These calculated values have been blurred a little, so none is exact.

The value we adopt for the approximate DFT-HSE06 migration barrier (in all three dimensions) of Ge hopping between interstitial positions in In2O3 (No. 206, bixbyite, q=+4) (remark: r2SCAN's barrier changed by -0.67 eV from the smaller supercell to the larger, so it may not be converged in the cell's size) is about 1.10 eV.
Our approximate DFT-HSE06 estimate of the binding energy (positive if they attract) (Fermi level at the host's own trapped hole's level) for the Mo_{In}-Sn_{In} associate in cubic In2O3 is -0.98 eV.
The approximate DFT-HSE06 prediction for the transition level above valence band (-1/-2) of the Ba_{Hf}-Ta_{Hf} associate in baddeleyite-type HfO2 is 4.95 eV.
According to approximate DFT-r2SCAN, the segregation energy (from the interior of GaAs) for Se in place of As at the interface of Al0.5Ga0.5As on GaAs(001) (1.56×10¹⁴ per cm²) equals about -0.1 eV.
For the Ti_{In}-Va_{O} associate in bixbyite In2O3, we find the approximate DFT-HSE06 binding energy (positive if they attract) (between neutral defects) to be 0.22 eV.
Using approximate DFT-r2SCAN, we find that the segregation energy per defect for a Ru (10-15) grain boundary with C at interstitial site 3 and substitutional O at the tight site is -1.5 eV.
Checked the approximate r2SCAN (VASP, relaxed, cutoff ev: 450, datasets: semicore) shift of the electron barrier for the S-doped a-Ti0.50Si0.50/Si contact (wide sample 10, dopant on Si site 8 in the film, next to 5 Ti + 4 Si) and got about 0.08 eV.
Question: For the Si_{Hf}-Va_{O} associate in HfSiO4 (No. 141), what is the binding energy (positive if they attract) (Si_Hf(0) + v_O(+2) → Si_Hf–v_O(+2)) in approximate PBE0? Answer: about 1.0 eV.
With the approximate DFT-HSE06 functional, the binding energy (positive if they attract) (Fermi level at the valence band's top) for the C_{Si}-Cu_{i} associate in α-quartz SiO2 (remark: C_Si–Cu_i can rearrange into a lower defect) works out to 0.0 eV.
What does approximate DFT-r2SCAN give for the segregation energy (from the interior of Si0.5Ge0.5) of N substituting for Ge or Si at the Si0.5Ge0.5/Si(110) heterointerface (1.19 × 10¹⁴ atoms per square centimeter) (remark: another sort of site lies lower; the alloy is an ordered stand-in)? -0.01 eV.
In the case of the Te-on-As or Te-on-P substitutional defect at the interface of In0.5Al0.5As on (001) InP (1.43 × 10¹⁴ atoms per square centimeter), the segregation energy (from the interior of In0.5Al0.5As) from approximate DFT-r2SCAN is -0.1 eV.
Within the approximate r2SCAN+rVV10 with HSE06 band edges approximation, the conduction offset (film less substrate) for Th3N4 (0001)/TeO2 (110) takes the value 0.2 eV.
If approximate DFT-r2SCAN is used for the Va_{B}-Va_{N} associate in zinc-blende BN, the resulting transition level above valence band (-1/-2) is about 2.23 eV.
